# ML estimates (not first-principles results)

Task: estimate the ML-r²SCAN+rVV10 with HSE06 band edges result for cubic CdSe(100)/hexagonal MoS2(0001).
Answer: VBO (film − the substrate) 0.28 eV

Task: estimate the ML-r²SCAN+rVV10 with HSE06 band edges result for hexagonal BN(0001)/Sc2Si2O7(010).
Answer: VBO (film − the substrate) 0.29 eV